Estimates, from a fitted model

For each compound: ML-estimated shear modulus G [GPa]; ML-estimated linear thermal expansivity [10⁻⁶ K⁻¹]; ML-estimated formation energy [eV/at.]; ML-estimated volume per atom [Å³]
Ti0.3Zr0.7C0.97: 172 7.6 -1.0 12.44
ErBrO: 27.4 17 -3.3 20.0
CaPr2Eu2O7: 62 10 -3.5 14.68
NbB2C2 (P4/mbm): 187 7.3 -0.32 8.37
P2PtN: 81 7.1 -0.39 14.15
AlBRu: 131 9 -0.51 11.17
MgTi(CoSb)2: 57 12 -0.45 17.74
SrAs2O6: 61 9 -2.1 12.37